Machine-learning estimates, not calculations

When Pm-3m HfRu(110) on P63/mmc Mo2GaC(0001) is calculated with ML-predicted r2SCAN+rVV10, the work of separation per unit area is 5.3 J/m2.
When PtTe(0001)/Pr$_{2}$O$_{2}$Te(101) is calculated with ML-predicted r2SCAN+rVV10 (remark: this method failed a lab check: work of separation), the work of separation per unit area is 0.6 J/m2.
We ran ML-predicted r2SCAN+rVV10 on monoclinic TaTe2 (20-1) grown on hexagonal BaNiO3 (10-10) (remark: this method failed a lab check: work of separation) and found that its work of separation per unit area is 0.4 J/m2.
When Ge(100)/cubic CdS(100) is calculated with ML-predicted r2SCAN+rVV10, the work of separation per unit area is 1.5 J/m2.
We ran ML-predicted r2SCAN+rVV10 on MnAs(10$\bar{1}$0)/NbP(103) and found that its work of separation per unit area is 1.5 J/m2.
When Ti$_{2}$C(100)/ThRh$_{3}$(100) is calculated with ML-predicted r2SCAN+rVV10, the work of separation per unit area is 5.8 J/m2.
We ran ML-predicted r2SCAN+rVV10 on Ru(0001)/IrF$_{3}$(01$\bar{1}$2) (remark: this method failed a lab check: work of separation) and found that its work of separation per unit area is 1.8 J/m2.
When P63/mmc WB2(0001) on Pm-3m TiIr3(111) is calculated with ML-predicted r2SCAN+rVV10, the work of separation per unit area is 6 J/m2.
When monoclinic MoO$_{2}$(10$\bar{1}$)/PtGe(001) is calculated with ML-predicted r2SCAN+rVV10, the work of separation per unit area is 1 J/m2.
We ran ML-predicted r2SCAN+rVV10 on Y$_{2}$C(0001)/TaB(010) and found that its work of separation per unit area is 3.6 J/m2.
When Li(110)/Mn$_{2}$Au(110) is calculated with ML-predicted r2SCAN+rVV10, the work of separation per unit area is 1.9 J/m2.
When Pm-3m LaPb3(111) on Fm-3m Au(100) is calculated with ML-predicted r2SCAN+rVV10, the work of separation per unit area is 2 J/m2.
We ran ML-predicted r2SCAN+rVV10 on a Ru(0001)/fluorite-type BaF$_{2}$(111) stack (remark: this method failed a lab check: a work of adhesion's change between two substrates) and found that its interface separation energy is 0.6 J/m2.
When Pmmn Cu3Ge(001) on P21/m TiS3(001) is calculated with ML-predicted r2SCAN+rVV10 (remark: this method failed a lab check: work of separation), the work of separation per unit area is 0.8 J/m2.
We ran ML-predicted r2SCAN+rVV10 on HfIr$_{3}$(110)/PdTe(10$\bar{1}$1) and found that its work of separation per unit area is 3.1 J/m2.
When a Pt(111)/fluorite-type BaF$_{2}$(110) stack is calculated with ML-predicted r2SCAN+rVV10 (remark: this method failed a lab check: a work of adhesion's change between two substrates), the interface separation energy is 0.5 J/m2.
We ran ML-predicted r2SCAN+rVV10 on SmRh(100)/Sc$_{2}$O$_{3}$(100) (remark: this method failed a lab check: work of separation) and found that its work of separation per unit area is 2.1 J/m2.
We ran ML-predicted r2SCAN+rVV10 on LaSn$_{3}$(100)/tetragonal ZrO$_{2}$(100) (remark: this method failed a lab check: work of separation) and found that its work of separation per unit area is 1.1 J/m2.
We ran ML-predicted r2SCAN+rVV10 on Cmcm SnSe(010) on F-43m CdTe(100) and found that its work of separation per unit area is 0.4 J/m2.
We ran ML-predicted r2SCAN+rVV10 on LuS(100)/SrRuO$_{3}$(010) and found that its work of separation per unit area is 4.8 J/m2.
When a Bi(0001)/In$_{2}$O$_{3}$(11$\bar{2}$0) (corundum type) stack is calculated with ML-predicted r2SCAN+rVV10 (remark: this method failed a lab check: a work of adhesion's change between two substrates), the interface separation energy is 0.5 J/m2.
We ran ML-predicted r2SCAN+rVV10 on Pd(111)/Ta$_{2}$N(0001) and found that its work of separation per unit area is 5.6 J/m2.
We ran ML-predicted r2SCAN+rVV10 on TaO$_{2}$(110)/ScAl$_{3}$(111) and found that its work of separation per unit area is 1.9 J/m2.
When Hf$_{2}$Ge(211)/RbLuSe$_{2}$(0001) is calculated with ML-predicted r2SCAN+rVV10 (remark: this method failed a lab check: work of separation), the work of separation per unit area is 0.3 J/m2.
We ran ML-predicted r2SCAN+rVV10 on NiSi$_{2}$(110)/Cu$_{3}$Au(110) and found that its work of separation per unit area is 2.9 J/m2.
We ran ML-predicted r2SCAN+rVV10 on P63/mmc Pr(0001) on Fm-3m CaO(100) (remark: this method failed a lab check: work of separation) and found that its work of separation per unit area is 0.9 J/m2.
When P63/mcm Ti5Si3(10-10) on R-3 ZnTiO3(10-14) is calculated with ML-predicted r2SCAN+rVV10 (remark: this method failed a lab check: work of separation), the work of separation per unit area is 3.3 J/m2.
We ran ML-predicted r2SCAN+rVV10 on Tb(10$\bar{1}$0)/TiO$_{2}$(101) [I4$_{1}$/amd] (remark: this method failed a lab check: work of separation) and found that its work of separation per unit area is 2.6 J/m2.
When Cmcm ZrGe2(010) on P4/nmm WO3(001) is calculated with ML-predicted r2SCAN+rVV10 (remark: this method failed a lab check: work of separation), the work of separation per unit area is 1.8 J/m2.
We ran ML-predicted r2SCAN+rVV10 on Pd$_{7}$Se$_{4}$(010)/Bi$_{2}$O$_{2}$Se(112) (remark: this method failed a lab check: work of separation) and found that its work of separation per unit area is 1.3 J/m2.
When an Ag(111)/wurtzite-type GaN(10$\bar{1}$0) stack is calculated with ML-predicted r2SCAN+rVV10 (remark: this method failed its lab check), the interface separation energy is 1.4 J/m2.
We ran ML-predicted r2SCAN+rVV10 on a La(001)/Al-terminated 211 MAX-type V$_{2}$AlC(0001) stack (remark: this method has passed no lab check, and failed one on pairs that react) and found that its interface separation energy is 2.2 J/m2.